Estimated by a model fitted to DFT

When MgSc₂S₄ (110) [Fd-3m] with a TiW (110) [Fd-3m] [bcc (110)] overlayer is calculated with ML-predicted r2SCAN+rVV10 (remark: this method failed a lab check: work of separation), the ideal work of separation (W_sep) is 2.06 J/m2. When Ce (111) on top of B-terminated aluminium diboride-structured ScB₂ (0001) is calculated with ML-predicted r2SCAN+rVV10 (remark: this method has passed no lab check, and failed one on pairs that react), the separation work is 5.7 J/m2. When GdNbO₄ (110) [C2/c] with a CaZn₂P₂ (10-11) [P-3m1] overlayer is calculated with ML-predicted r2SCAN+rVV10, the ideal work of separation (W_sep) is 0.77 J/m2. When ZrSiS (001) [P4/nmm] with a LaMg₃ (100) [Fm-3m] overlayer is calculated with ML-predicted r2SCAN+rVV10, the ideal work of separation (W_sep) is 1.31 J/m2. When YB₂ (10-11) [P6/mmm] with a Ru (10-11) [P6₃/mmc] overlayer is calculated with ML-predicted r2SCAN+rVV10, the ideal work of separation (W_sep) is 3.99 J/m2. When LaNi₂ (111) [Fd-3m] with a Cu (100) [Fm-3m] overlayer is calculated with ML-predicted r2SCAN+rVV10, the ideal work of separation (W_sep) is 2.66 J/m2. We ran ML-predicted r2SCAN+rVV10 on AlB₂ (0001) [P6/mmm] with a ZrPtGe (001) [Pnma] overlayer and found that its ideal work of separation (W_sep) is 3.6 J/m2. We ran ML-predicted r2SCAN+rVV10 on MgPdF₆ (01-12) [R-3] with a LaRhO₃ (110) [Pnma] overlayer and found that its ideal work of separation (W_sep) is 2.58 J/m2. When Cu (100) [Fm-3m] with a Cu₃Al (001) [Pmmn] overlayer is calculated with ML-predicted r2SCAN+rVV10, the ideal work of separation (W_sep) is 3.27 J/m2. We ran ML-predicted r2SCAN+rVV10 on InGaO₃ (0001) [P6₃/mmc] with a LaScO₃ (001) [Pnma] overlayer and found that its ideal work of separation (W_sep) is 2.14 J/m2. When KBrO₃ (11-20) [R3m] with a SnSb₂Te₄ (0001) [R-3m] overlayer is calculated with ML-predicted r2SCAN+rVV10, the ideal work of separation (W_sep) is 0.22 J/m2. When R3m NiS(11-20) on Pnma Ir3Si4(100) is calculated with ML-predicted r2SCAN+rVV10, the ideal work of separation (W_sep) is 1.71 J/m2. When CdTe (100) [F-43m] with a Tl (10-11) [P6₃/mmc] overlayer is calculated with ML-predicted r2SCAN+rVV10 (remark: this method failed a lab check: work of separation), the ideal work of separation (W_sep) is 0.5 J/m2. When KZnF₃ (100) [Pm-3m] with a SrTiO₃ (110) [Pm-3m] overlayer is calculated with ML-predicted r2SCAN+rVV10, the ideal work of separation (W_sep) is 1.07 J/m2. We ran ML-predicted r2SCAN+rVV10 on Pnma IrGe(001) on P21/c Pd7Se2(001) and found that its ideal work of separation (W_sep) is 2.84 J/m2. We ran ML-predicted r2SCAN+rVV10 on Immm Na2PtO2(001) on P-421m BaTe3(100) and found that its ideal work of separation (W_sep) is 0.37 J/m2. We ran ML-predicted r2SCAN+rVV10 on Pnma Pt3Ge2(100) on Fm-3m K2S(110) (remark: this method failed a lab check: work of separation) and found that its ideal work of separation (W_sep) is 1.19 J/m2. We ran ML-predicted r2SCAN+rVV10 on ScB₂ (0001) [P6/mmm] with an YRh₂ (111) [Fd-3m] overlayer and found that its ideal work of separation (W_sep) is 5.67 J/m2. When P-4m2 CdZnTe2(001) [zincblende (100)] on Pnma CuSbS2(001) is calculated with ML-predicted r2SCAN+rVV10, the ideal work of separation (W_sep) is 0.48 J/m2. When La (0001) [P6₃/mmc] with a Sn (100) [I4₁/amd] overlayer is calculated with ML-predicted r2SCAN+rVV10, the ideal work of separation (W_sep) is 2.32 J/m2. We ran ML-predicted r2SCAN+rVV10 on Ag₂BaGeS₄ (001) [I-42m] with a TiSi₂ (010) [Cmcm] overlayer (remark: this method failed a lab check: work of separation) and found that its ideal work of separation (W_sep) is 1.43 J/m2. We ran ML-predicted r2SCAN+rVV10 on BaMg₂P₂ (10-11) [P-3m1] with a TaNi₃ (010) [Pmmn] overlayer (remark: this method failed a lab check: work of separation) and found that its ideal work of separation (W_sep) is 2.26 J/m2. We ran ML-predicted r2SCAN+rVV10 on Sr (001) on top of Mo-terminated cubic perovskite-structured SrMoO₃ (001) (remark: this method has passed no lab check, and failed one on pairs that react) and found that its separation work is 1.63 J/m2. When Ti₃AlN (100) [Pm-3m] with a ThRh₃ (111) [Pm-3m] overlayer is calculated with ML-predicted r2SCAN+rVV10, the ideal work of separation (W_sep) is 3.73 J/m2. When Cu₆Sn₅ (110) [C2/c] with a NdSe (100) [Fm-3m] overlayer is calculated with ML-predicted r2SCAN+rVV10, the ideal work of separation (W_sep) is 1.43 J/m2. We ran ML-predicted r2SCAN+rVV10 on Pm-3m CoAl(110) on P-4m2 AlInP2(112) [zincblende (110)] (remark: this method failed a lab check: work of separation) and found that its ideal work of separation (W_sep) is 2.08 J/m2. We ran ML-predicted r2SCAN+rVV10 on Ba₃MgNb₂O₉ (11-20) [P-3m1] with an InSe (0001) [P6₃/mmc] overlayer and found that its ideal work of separation (W_sep) is 0.38 J/m2. When Fm-3m BaO(100) on Pca21 Bi2MoO6(100) is calculated with ML-predicted r2SCAN+rVV10, the ideal work of separation (W_sep) is 0.83 J/m2. When Ti (0001) on top of orthorhombic perovskite-structured YAlO₃ (010) is calculated with ML-predicted r2SCAN+rVV10 (remark: this method failed a lab check: a work of adhesion's change between two substrates), the separation work is 3.45 J/m2. When HoRh (111) [Pm-3m] with a Ni₃Ge (111) [Pm-3m] overlayer is calculated with ML-predicted r2SCAN+rVV10, the ideal work of separation (W_sep) is 3.48 J/m2. When NaBr (110) [Fm-3m] with a ZrB₁₂ (110) [Fm-3m] overlayer is calculated with ML-predicted r2SCAN+rVV10 (remark: this method failed a lab check: work of separation), the ideal work of separation (W_sep) is 0.68 J/m2. When Pnma Ir2Si(010) on Pnma LaGaO3(100) is calculated with ML-predicted r2SCAN+rVV10 (remark: this method failed a lab check: work of separation), the ideal work of separation (W_sep) is 1.92 J/m2.